| Compound | Symmetry | Functional | Remark | Result |
|---|---|---|---|---|
| AgBiSnS₄ (101) surface | Imma | ML-r2SCAN+rVV10 | - | ionisation energy 5.08 eV |
| a-La₂O₃-Al₂O₃-SnO₂ (36.6 mol% La₂O₃ and 26 mol% Al₂O₃, balance SnO₂) | - | ML-r2SCAN+rVV10 | a learned potential made the glass | formation energy -3.11 eV atom⁻¹ |
| Ti₅Sn₃/BAs(001) | - | ML-r2SCAN with HSE06 band edges | this method failed a lab check | φBn 1.11 eV |
| Ca₃SrO (100) surface | Pm3̄m | ML-PBEsol | - | surface formation energy 0.46 J/m² |
| LiAg | Cmcm | ML-r2SCAN | without LO-TO splitting | ω_max(Γ) 341 1/cm |
| NaTaO₃/KTaO₃ heterojunction on PrScO₃(001) | - | an ML model of a dielectric-dependent hybrid+SOC | this method failed a lab check | valence-band edge of NaTaO₃ above that of KTaO₃ 0.00 eV |
| a-Al₂Hf₂O₇–InAs interface | - | ML-r2SCAN with hybrid band edges, after melting in r2SCAN | this method failed a lab check | conduction-band edge of Al₂Hf₂O₇ above that of InAs 3.62 eV |
| β-Ga₁.₅Al₀.₅O₃/β-In₀.₅Al₁.₅O₃ heterojunction on β-Al₀.₅In₀.₂₅Ga₁.₂₅O₃(010) | - | an ML model of a dielectric-dependent hybrid+SOC | this method failed a lab check | valence-band edge of β-Al₀.₅Ga₁.₅O₃ above that of β-Al₁.₅In₀.₅O₃ 0.33 eV |
| β-Ga₁.₇₅Al₀.₂₅O₃/β-In₀.₅Al₀.₅GaO₃ heterojunction on β-Al₀.₇₅Ga₁.₂₅O₃(010) | - | an ML model of a dielectric-dependent hybrid+SOC | this method failed a lab check | valence-band edge of β-Al₀.₂₅Ga₁.₇₅O₃ above that of β-Al₀.₅In₀.₅GaO₃ -0.24 eV |
| MgCuN | R3 | ML-r2SCAN | - | average linear thermal expansivity at T = 300 K 8.7 ×10⁻⁶ K⁻¹ |
| amorphous Nb48Al31Hf21 oxide | - | ML-r2SCAN with HSE06's shift | a learned potential made the glass; this method failed a lab check | predicted Tauc band gap 4.34 eV |
| R3m RbIO3(11-20) on Pnma CoB(210) | - | ML-r2SCAN+rVV10 | this method failed a lab check | work of separation 1.19 J/m² |